Surrogate-model predictions

ML-estimated r2SCAN+rVV10 gives P213 PtAl(111) on Pmmn Ag3Sn(100) an interfacial work of separation of 2.4 J/m^2.
ML-estimated r2SCAN+rVV10 gives I41/amd YSi2(101) on P63/mmc Co(10-11) an interfacial work of separation of 3.7 J/m^2.
ML-estimated r2SCAN+rVV10 gives an InTaO4(110) (P2/c)/CuCl(110) (F-43m) stack an interfacial work of separation of 0.7 J/m^2.
ML-estimated r2SCAN+rVV10 predicts that In(101) on Li2SiO3(100) (lithium metasilicate structure) (remark: this method failed a lab check: a work of adhesion's change between two substrates) has an interfacial work of separation of 0.3 J/m^2.
ML-estimated r2SCAN+rVV10 predicts that a CoB(001) (Pnma)/YNi2(111) (Fd-3m) stack has an interfacial work of separation of 3.9 J/m^2.
ML-estimated r2SCAN+rVV10 gives a CoGa(110) (Pm-3m)/Ir(110) (Fm-3m) stack an interfacial work of separation of 4.9 J/m^2.
ML-estimated r2SCAN+rVV10 predicts that a ZrC(100) (Fm-3m)/PbBr2(001) (Pnma) stack (remark: this method failed a lab check: work of separation) has an interfacial work of separation of 0.5 J/m^2.
ML-estimated r2SCAN+rVV10 gives a TaB2(0001) (P6/mmm)/HoMg(110) (Pm-3m) stack an interfacial work of separation of 3.8 J/m^2.
ML-estimated r2SCAN+rVV10 predicts that a BaNbO3(110) (Pm-3m)/WSi2(001) (I4/mmm) stack has an interfacial work of separation of 1.8 J/m^2.
ML-estimated r2SCAN+rVV10 predicts that the Pt(001)/scheelite-structured LiYF4(101) interface (remark: this method failed a lab check: a work of adhesion's change between two substrates) has an interfacial work of separation of 0.5 J/m^2.
ML-estimated r2SCAN+rVV10 predicts that a Bi2Al4O9(001) (Pbam)/KrF2(101) (I4/mmm) stack has an interfacial work of separation of 0.2 J/m^2.
ML-estimated r2SCAN+rVV10 gives a PdGe(111) (Pnma)/LaSn3(100) (Pm-3m) stack an interfacial work of separation of 2.1 J/m^2.
ML-estimated r2SCAN+rVV10 gives a MoO2(101) (P42/mnm)/BaZnO2(0001) (P3121) stack (remark: this method failed a lab check: work of separation) an interfacial work of separation of 1.7 J/m^2.
ML-estimated r2SCAN+rVV10 gives a Nb3Ge(100) (Pm-3n)/Bi2Ru2O7(111) (Fd-3m) stack an interfacial work of separation of 4 J/m^2.
ML-estimated r2SCAN+rVV10 gives an YPd3(110) (Pm-3m)/LaGaO3(100) (Pnma) stack (remark: this method failed a lab check: work of separation) an interfacial work of separation of 2.2 J/m^2.
ML-estimated r2SCAN+rVV10 predicts that a NbN(10-10) (P-6m2)/PtO2(010) (Pnnm) stack (remark: this method failed a lab check: work of separation) has an interfacial work of separation of 1.8 J/m^2.